{"formula": "S₁₆VZr₇", "sg": "No. 1", "xc": "ML-r2SCAN+U and HSE06", "ε_inf": 8}
{"formula": "amorphous Hf47Si24Ta17Al12 oxide", "xc": "ML-r2SCAN+rVV10", "remark": "a learned potential made the glass", "Young's modulus of elasticity [GPa]": 109}
{"formula": "β-AlInₓGa₁₋ₓO₃ (x = 0.5)/β-(AlₓGa₁₋ₓ)₂O₃ (x = 0.75) interface, coherently strained to (010)-oriented β-Al₀.₅Ga₁.₅O₃", "xc": "an ML model of a dielectric-dependent hybrid+SOC", "remark": "this method failed a lab check", "VBO (β-AlIn₀.₅Ga₀.₅O₃ relative to β-Al₁.₅Ga₀.₅O₃) [eV]": 0.1}
{"formula": "zinc orthostannate (Zn₂SnO₄)", "sg": "No. 65", "xc": "ML-r2SCAN", "estimated band-gap energy [eV]": 1.1}
{"formula": "SrHfO₃(001)/Ba₂HfS₄(001) junction", "xc": "ML-r2SCAN+rVV10", "remark": "this method failed a lab check", "W_sep [J/m2]": 1.0}
{"formula": "CuMn₂Pt₆(301) slab", "sg": "No. 136", "xc": "ML-r2SCAN+rVV10", "work function Φ [eV]": 5.2}
{"formula": "AlNaTe₂", "sg": "No. 122", "case": "temp. 300 K", "xc": "ML-r2SCAN", "kL (no isotope scattering) [W m-1 K-1]": 0.9}
{"formula": "AgRbS₃Si", "sg": "No. 12", "xc": "ML-r2SCAN+rVV10", "hole mass [m_0]": 1.3}
{"formula": "glassy As₀.₄₉Ge₀.₃₅Se₀.₁₆", "xc": "ML-r2SCAN+D3", "remark": "a learned potential made the glass", "energy of formation per atom [eV/atom]": 0.0}
{"formula": "Ga(010)/ML MoSSe (S side down)", "xc": "ML-r2SCAN+rVV10", "Wad (unrelaxed) [J/m2]": 0.5}
{"formula": "Na₂NiO₃", "sg": "No. 70", "xc": "ML-r2SCAN+U", "remark": "without LO-TO splitting", "highest optical phonon frequency at Γ [cm-1]": 599}
{"formula": "GeInO(110) slab", "sg": "No. 67", "xc": "ML-r2SCAN", "γ_surf [J/m2]": 0.6}